Formula, Functional, Remark, Estimated Tauc-plot optical bandgap [eV]
amorphous Si84Ti10La6 oxide, ML-r2SCAN with HSE06's shift, a learned potential made the glass; this method failed a lab check, 4.97